Estimates, from a fitted model

# ML-estimated modulus of compression [GPa]; ML-estimated linear thermal expansion coefficient [10⁻⁶/K]; ML-estimated average atomic volume [Å³]
PtZn5: 116 18.0 14.77
NiIn5Ce: 74 16.6 23.0
indium dihydride: 15.8 25.8 16.00
Ga4Se5: 41.7 10.2 24.6
Os4Al: 340 6.7 14.05
Ga3Re7: 274 7.1 14.57
Ho1.6Tm0.4Ti2O7: 198 9.5 11.74
Zn0.67Fe0.33Se (F-43m, cubic): 57 8.8 22.5